Estimates, from a fitted model

Columns: ML-estimated ionization energy [eV]; ML-estimated Debye temperature Θ_D [kelvin]
Ca2MgAs2 is 3.87 327
In5TbAs5P is 5.20 241
C6H5N5NiO2 is 7.52 311
Co1.51Pb0.49N2 is 5.02 356
As7La3Li9Yb is 4.03 334
ZrSe1.59S0.41 is 6.37 226
Eu0.98Sr0.02O is 2.71 345
Zn1.09Sn0.91N2 is 5.72 457